Surrogate-model predictions for real and hypothetical materials.

## PuMnGe (Pmn2<sub>1</sub>), neutral vacancy on the Pu sublattice, μ_Pu at the Pu-rich limit
ML-r²SCAN results
formation energy: 2.46 eV

## LaZn<sub>3</sub>P<sub>3</sub> (P6<sub>3</sub>/mmc), neutral vacancy on the P sublattice, μ_P at the P-rich limit
ML-r²SCAN results
formation energy: 2.61 eV

## BiWO<sub>4</sub> (Cmcm), neutral vacancy on the O sublattice, μ_O at the O-rich limit
ML-r²SCAN results
formation energy: 4.32 eV

## WPt<sub>9</sub>Zn<sub>2</sub> (P4/mmm), neutral vacancy on the W sublattice, μ_W at the W-rich limit
ML-r²SCAN results
formation energy: 1.08 eV

## NiBSb<sub>2</sub> (P-4m2), neutral vacancy on the Sb sublattice, μ_Sb at the Sb-rich limit
ML-r2SCAN+rVV10 results
formation energy: 1.79 eV

## V<sub>3</sub>SiB<sub>6</sub>O<sub>12</sub>NI (I-4c2), neutral vacancy on the O sublattice, μ_O at the O-rich limit
ML-r2SCAN+U results
formation energy: 6.27 eV

## V5S6 (P-31c), neutral V vacancy, V-rich
ML-r²SCAN results
formation energy: 2.03 eV

## InGa<sub>8</sub>Al<sub>7</sub>As<sub>8</sub>P<sub>8</sub> (P1), neutral vacancy on the Al sublattice, μ_Al at the Al-rich limit
ML-r2SCAN+rVV10 results
formation energy: 4.62 eV

## ordered Mg<sub>0.75</sub>Cd<sub>0.25</sub>S (P-43m), neutral vacancy on the S sublattice, μ_S at the S-rich limit
ML-r²SCAN results
formation energy: 3.92 eV

## Rb<sub>2</sub>AgScF<sub>6</sub> (Fm-3m), neutral vacancy on the Sc sublattice, μ_Sc at the Sc-rich limit
ML-r²SCAN results
formation energy: 13.43 eV

## ThGeSe (I4/mmm), neutral Th vacancy, Th-rich
ML-r2SCAN+rVV10 results
formation energy: 5.47 eV

## CsCu<sub>2</sub>Au<sub>3</sub> (P6/mmm), neutral vacancy on the Cs sublattice, μ_Cs at the Cs-rich limit
ML-r²SCAN results
formation energy: 1.66 eV

## Y<sub>3</sub>MgAl<sub>2</sub> (P4/mmm), neutral vacancy on the Al sublattice, μ_Al at the Al-rich limit
ML-r²SCAN results
formation energy: 1.70 eV

## ordered In<sub>0.8</sub>Al<sub>0.2</sub>P (P2<sub>1</sub>), neutral vacancy on the P sublattice, μ_P at the P-rich limit
ML-r²SCAN results
formation energy: 3.03 eV

## Ga<sub>2</sub>SiS<sub>3</sub> (Cmc2<sub>1</sub>), neutral vacancy on the S sublattice, μ_S at the S-rich limit
ML-r²SCAN results
formation energy: 2.62 eV

## YAgGe (P63mc), neutral Ag vacancy, Ag-rich
ML-r²SCAN results
formation energy: 0.71 eV